Surrogate-model predictions

According to ML-predicted HSE06 hybrid DFT, a pair made of a silver-on-gallium substitution and a manganese-on-gallium substitution (Ag_Ga–Mn_Ga) in beta-gallium oxide (remark: shallow levels aren't counted) has a transition level above valence band (0/-1) of 1.72 eV.

At the surrogate HSE06 hybrid DFT level, a pair made of a chlorine-on-nitrogen substitution and an aluminum vacancy (Cl_N–V_Al) in wurtzite aluminum nitride (P63mc) (remark: shallow levels aren't counted) shows a transition level above valence band (-1/-2) of 5.46 eV.